None of the values below was calculated or measured; each is a machine-learned estimate of what the named method would yield. Some random noise has been added.

The predicted interface segregation energy for one Ta atom in an interstitial position at the Ge(110) face beneath a layer of TaPd2 (relaxed from COD 1523675) (remark: an idealized interface), using ML-r2SCAN, is -3.6 eV.
At the ML-r2SCAN+rVV10 level, the film-substrate work of separation (including relaxation, with the impurity remaining on the surface where it is more stable) for the In(101)/Nb-ended aluminium diboride-type NbB2(0001) stack with an amount of Cl equivalent to 0.88 ML between the layers (remark: this method has passed no lab check, and failed one on pairs that react) is 0.43 J/m2.
Q: What is the ML-HSE06 pair binding energy (neutral charge states, negative if unbound) for In at a site normally held by Ge as a nearest neighbour of the Zn interstitial in SiGe, ordered as zinc blende (the real alloy is random)? A: 1.65 eV.
Going by ML-r2SCAN+rVV10, the work of separation for the Cd(0001)/ZrC(001) (rock salt structure) stack with Si at a coverage of 0.80 ML between the layers (remark: this method has passed no lab check, and failed one on pairs that react) should be 0.9 J/m2.
The value we adopt for the ML-r2SCAN+rVV10 relaxed film-substrate work of separation of B-ended aluminium diboride-type MgB2(0001) covered first with 0.88 ML of Cr and then with In(101) (remark: this method has passed no lab check, and failed one on pairs that react) is about 2.7 J/m².
ML-HSE06 predicts the pair dissociation energy (energy needed to split the neutral pair into isolated neutral defects) for a single Ni atom replacing Cd paired with the Zn interstitial at nearest-neighbour distance in CdTe to be 1.56 eV.
For Li(110) on wurtzite-type AlN(11-20) with F at a coverage of 0.33 ML trapped beneath the film (remark: this method failed its lab check), we find the ML-r2SCAN+rVV10 relaxed adhesion energy (work per area to split the interface, minimized over which surface keeps the impurity) to be about 1.90 J/m2.
The short answer is that the ML-r2SCAN relaxed adhesion energy (work per area to split the interface, minimized over which surface keeps the impurity) for Ti(0001)/Ti-ended Ti5Si3(10-11) (Mn5Si3 structure) with B at 2/3 monolayer coverage between film and substrate (remark: not checked against measurements) is 4.2 J/m2.
For a system consisting of an extra Ag atom on the monolayer and C substituting for Mo in adjacent positions in the monolayer MoTe2 lattice (remark: all defects neutral), the ML-HSE06 defect-pair binding energy is 1.91 eV.
ML-HSE06 predicts the defect-pair binding energy for the Si vacancy and Cu at a site normally held by Si on neighbouring sites in SiGe (F-43m) (remark: all defects neutral) to be about 1.33 eV.
